Estimates, from a fitted model

Columns: ML-estimated c-axis length [nm]; ML-estimated average atomic volume [Å³]; ML-estimated Debye temperature [K]
Mo0.42Ta0.58Se2 (#160) = 2.009 21 216
CdF14 (#156) = 0.711 15.1 185
Bi2HfGd6 (#189) = 0.535 30 178
TaNaBa3O6 (#167) = 1.311 16.5 306
P42/mnm KNiFeF6 = 0.852 13.8 367
V2Ca3NaO7F3 (#145) = 0.901 13.5 455
BaNi2As1.95P0.05 (#139) = 1.262 20 237
Ru2GdSr3O9 (#194) = 1.350 13.5 388
Ta0.0474Al0.954Si1.098Mo0.9006 (#180) = 0.859 14.2 588
I41/acd TbPSe4 = 1.380 26 204
EuPrLiH2S2 (#139) = 1.172 17.3 321
Ba0.53Eu0.47Cd2As2 (#164) = 1.074 26 218
R-3c Ca3GaRhO6 = 1.217 11.9 501
I4/mmm YAg2Ge2 = 1.083 19.4 293
Mn0.978Fe0.016Mg0.006Cu0.2C0.8O3 (#167) = 1.337 10.5 462
Ir8Cr (#139) = 0.4333 14.0 413